cubic Nb₃Pt(100)/rhombohedral B₁₃C₂(0001) interface
functional: ML-r2SCAN+rVV10
closest atomic contact across the interface: 2.15 Å

C15 HfMo₂(100)/tetragonal GeO₂(110) interface
functional: ML-r2SCAN+rVV10
closest atomic contact across the interface: 2.04 Å

cubic HfN(100)/orthorhombic Ba₂ZnSb₂(110) interface
functional: ML-r2SCAN+rVV10
closest atomic contact across the interface: 2.84 Å

Fm-3m LiF(100) on F-43m DyNiSb(110)
functional: ML-r2SCAN+rVV10
closest atomic contact across the interface: 2.29 Å

orthorhombic MoO₃(100)/tetragonal TaTe₄(110) interface
functional: ML-r2SCAN+rVV10
closest atomic contact across the interface: 2.66 Å

rhombohedral CsGeI₃(112̄0)/GaSe(0001) [P6₃/mmc] interface
functional: ML-r2SCAN+rVV10
closest atomic contact across the interface: 3.69 Å

cubic LaS(100)/cubic HfB₁₂(111) interface
functional: ML-r2SCAN+rVV10
closest atomic contact across the interface: 2.53 Å

δ-NbN(100)/hexagonal GaN(101̄0) interface, coincidence cell 2
functional: ML-r2SCAN+rVV10
closest atomic contact across the interface: 2.07 Å